# A fitted model's guesses for materials that may not exist (not first-principles results)

Q: What does ML-DFT (r2SCAN) give for Pt2Ca4Si (space group P4/mmm)?
A: The E_coh is 4.25 eV atom⁻¹.

Task: estimate the ML-DFT (r2SCAN) result for Sn3ZnMg2BaRb4 (space group Pc).
Answer: E_coh 2.07 eV atom⁻¹

Q: What does ML-DFT (r2SCAN) give for ordered Sr0.75Ca0.25S (space group Cmmm)?
A: The E_coh is 4.85 eV atom⁻¹.

Task: estimate the ML-DFT (r2SCAN) result for MnVSi2Pt2 (space group Pm).
Answer: E_coh 5.36 eV atom⁻¹